Values estimated by a neural network for real and hypothetical materials.

| crystal | symmetry | case | method | remark | result |
|---|---|---|---|---|---|
| tetragonal Sc2TiTa2La | P4/nmm, #129 | - | ML-DFT (PBEsol) | - | bulk modulus 74 GPa |
| CdBeTeSe | I212121 | - | ML-r2SCAN and r2SCAN+rVV10 | - | optical dielectric constant 6.87 |
| tetragonal MgZnTe2 | P-4m2, #115 | (100) surface plane, from the bulk band edges | ML-hybrid DFT (HSE06) | - | E_vac − E_VBM 6.03 eV |
| 6H-SiC(0001) contacted by RhSi | - | - | ML-r2SCAN with HSE06 band edges | this method failed a lab check | n-type barrier height 1.36 eV |
| monoclinic SrTiVO6 | C2, #5 | at a temperature of 300 K | ML-r2SCAN+U | - | κ_L (isotopically pure) 2.25 W m⁻¹ K⁻¹ |
| amorphous Tm0.5Zn0.5O0.91N0.23 on InGaAs2 | - | - | ML-r2SCAN with hybrid band edges | a learned potential made the glass; this method failed a lab check; 4f levels left out | conduction-band offset ΔE_c (barrier for electrons) 1.46 eV |
| rhombohedral Mg3RuO6 | R3, #146 | - | ML-hybrid DFT (HSE06) | - | estimated band-gap energy 0.68 eV |
| triclinic Fe14PdAu | P-1, #2 | - | ML-DFT (r2SCAN) | without LO-TO splitting | top zone-centre optical mode 303 cm-1 |
| Al3Sc(111)/NiGe(210) interface | - | - | ML-r2SCAN+rVV10 | this method failed a lab check | ideal work of separation (W_sep) 2.33 J m-2 |
| C2/m TiO(20-1) on F-43m CdSe(100) | - | - | ML-r2SCAN+rVV10 with HSE06 band edges | this method failed a lab check | n-type barrier height -0.24 eV |
| monoclinic RaNaMnMoF10 | P2_1/c, #14 | - | ML-r2SCAN+U | - | hole effective mass m_h* 17.5 m₀ |
| rhombohedral K5AgBi2 | R-3m, #166 | neutral vacant Ag site, μ_Ag at the Ag-rich limit | ML-r2SCAN+rVV10 | - | formation energy 0.82 eV |
| Ge0.36Se0.32S0.18Ta0.14 glass | - | - | ML-DFT (r2SCAN) | a learned potential made the glass | static dielectric constant 17.4 |
| AlGaAs2(110) contacted by WC | - | - | ML-r2SCAN with HSE06 band edges | this method failed a lab check | n-type barrier height 0.69 eV |
| largely disordered TlCa on amorphous ZrO2 with 7 O/nm² between them | - | - | ML-DFT (r2SCAN) | a learned potential made the glass; this method failed a lab check | effective work function of the metal on the dielectric 3.92 eV |
| Y4AuC2Bi | P-6m2 | - | ML-DFT (PBEsol) | - | formation enthalpy -0.61 eV/atom |